formula & symmetry & system & method & remark & result \\
\hline
amorphous 50.3MgO–20.5Al2O3–11.9Ta2O5–17.2SiO2 (mol%) & - & - & ML-DFT-r2SCAN & a learned potential made the glass & formation energy per atom -3.00 eV atom⁻¹ \\
rhombohedral calcium hafnium oxide (Ca2Hf7O16) & R-3, #148 & - & ML-r2SCAN+rVV10 & without LO-TO splitting & top zone-centre optical mode 788 cm⁻¹ \\
SrPtO3 & Pm-3m & (210) surface & ML-DFT-r2SCAN & - & work function Φ 4.67 eV \\
rhombohedral Ga3O7P & R3m, #160 & C_O & ML-r2SCAN with HSE06 band edges & further charges may be stable & charge-state transition level (-1/0) referenced to the VBM 3.10 eV \\
Al0.875In0.125As/Ga0.5In0.5As heterojunction grown on GaAs(001) & - & - & ML-HSE06 with spin–orbit coupling & this method failed a lab check & CBO (In0.5Ga0.5As − In0.125Al0.875As) -0.51 eV \\
CaB4O7 & Pmn21 & - & ML-DFT-r2SCAN & without LO-TO splitting & top zone-centre optical mode 1327 cm⁻¹ \\
orthorhombic GaCuTeSe & I2_12_12_1, #24 & As_Te & an ML model of the study of a defect (r2SCAN+rVV10, against HSE06's band edges) & further charges may be stable & mid-gap defect formation energy in the most favourable chemical-potential limit 0.20 eV \\
monoclinic Sn3GeSe4 & Pm, #6 & F_Se & ML-r2SCAN+rVV10 with HSE06 band edges & further charges may be stable & charge-state transition level (0/+1) referenced to the VBM 0.96 eV \\
rhombohedral antimony & R-3m, #166 & Si at infinite dilution & ML-r2SCAN+rVV10 & - & E_sol relative to the pure solute element 0.69 eV \\
arsenopyrite iron arsenic sulfide & - & O_S, at the allowed chemical potentials that minimize its formation energy & ML-r2SCAN with HSE06 band edges & further charges may be stable & formation energy with the Fermi level at midgap 2.12 eV \\
amorphous 90.7HfO2–9.3B2O3 (mol%) & - & - & ML-r2SCAN with HSE06's shift & a learned potential made the glass; this method failed a lab check & predicted optical band gap E_g from the Tauc plot 5.55 eV \\
tetragonal Ca3BN3 & P4/mmm, #123 & Be_B & ML-DFT-HSE06 & further charges may be stable & charge-state transition level (-1/0) referenced to the VBM 0.00 eV \\
film of Zr(0001) on ScPO4(100) & - & - & ML-r2SCAN+rVV10 with HSE06 band edges & - & barrier height Φ_Bn 1.67 eV \\
rhombohedral Mg3Sc2Ni3 intermetallic & R-3, #148 & - & ML-DFT-r2SCAN & - & plasma energy ħω_p 3.04 eV \\
amorphous Ge14As22Se40Te24 & - & - & ML-r2SCAN+rVV10 & a learned potential made the glass & density (d) 4.69 g/cc \\
rhombohedral Ni2Y2LiBaGe11 & R3, #146 & - & ML-DFT-r2SCAN & - & ΔH_f -0.40 eV atom⁻¹ \\
monoclinic Zr3Hf3O10Se2 & P2_1/c, #14 & - & ML-r2SCAN+rVV10 & - & average electron effective mass 1.34 mₑ \\
cubic Bi2Ru2O7(111)/cubic MgTe2(100) Schottky contact & - & - & ML-r2SCAN+rVV10 with HSE06 band edges & this method failed a lab check & barrier height Φ_Bn 0.98 eV \\
hexagonal rubidium zinc beryllium fluoride (RbZnBe3F9) & P-6c2, #188 & - & ML-DFT-HSE06 & - & electronic dielectric constant 1.86 \\
Hf71B11Si11P7 amorphous alloy & - & - & ML-DFT-r2SCAN & a learned potential made the glass & density (d) 12.27 g/cc \\
amorphous 78.1SiO2–17.7ZrO2–4.2Al2O3 (mol%) & - & - & ML-r2SCAN+rVV10 & a learned potential made the glass & formation energy per atom -3.08 eV atom⁻¹ \\
amorphous 44.3Al2O3–47.3SiO2–8.4Y2O3 (mol%) & - & - & ML-r2SCAN+rVV10 & a learned potential made the glass & density (d) 3.12 g/cc \\
triclinic KS2F9 & P-1, #2 & (01-1) surface plane & ML-r2SCAN+rVV10 & - & IP 7.94 eV \\
cubic Mg4P6N12Se & I-43m, #217 & S_Se, at the allowed chemical potentials that minimize its formation energy & ML-r2SCAN with HSE06 band edges & further charges may be stable & formation energy with the Fermi level at midgap -0.26 eV \\
IrTe2 contact on diamond(100) & - & - & ML-DFT-r2SCAN & - & interfacial energy 4.32 J/m2 \\
tetragonal beryllium zinc tungsten nitride (Be2ZnWN4) & I-42m, #121 & - & ML-DFT-r2SCAN & - & electronic dielectric constant 6.14 \\
LiInMo2O8 & C2/c & - & ML-DFT-r2SCAN & - & static dielectric constant κ 15.9 \\
orthorhombic silver(I) oxide & Cmcm, #63 & (010) surface plane & an ML model of the study of adsorption in HSE06+D4 (starting from r2SCAN's structures) & - & ΔE_ads(CO) at the HSE06-D4 level -0.80 eV \\
a-Na35P55S10 & - & - & ML-r2SCAN+rVV10 & a learned potential made the glass & formation energy per atom -0.53 eV atom⁻¹ \\
SnH10N14O4 & P-1 & - & ML-r2SCAN+rVV10 & - & effective hole mass 10.6 mₑ \\
interface between Nb3Pb and a-ZrO2 & - & - & ML-DFT-r2SCAN & a learned potential made the glass & unrelaxed work of separation 1.16 J/m2 \\
tetragonal AlCu2BS4 & I-4, #82 & (102) surface plane & ML-r2SCAN+rVV10 & - & surface formation energy 0.74 J/m2 \\